Rough figures, taken from calculations and perturbed at random

[approximate HSE06] alpha-Al2O3, first-neighbour pair formed by the Zr-on-Al substitution and F occupying one O site: thermodynamic charge transition level (+1/0) from the valence band = 6.95 eV
[approximate HSE06] HfZrO4 (Pc), nearest-neighbour configuration of the Al_Hf substitutional defect and Ga substituting for Hf, an ordered alloy (remark: some electrons of Al_Hf–Ga_Hf(-4) may be the host's own; Al_Hf–Ga_Hf(-4) may not be converged): -2/-4 charge-state transition energy above the VBM = 5.79 eV